Rough figures, taken from calculations and perturbed at random

monoclinic HfO2 (P21/c), Zr on Hf's site next to interstitial H by approximate HSE06 -> binding energy (positive if they attract) (between neutral defects) 0.13 eV